Estimated by a model fitted to DFT

## TiTc(100) grown on ZrB$_2$(0001)
ML-r2SCAN+rVV10 results
work of separation W$_{sep}$: 6.05 J/m2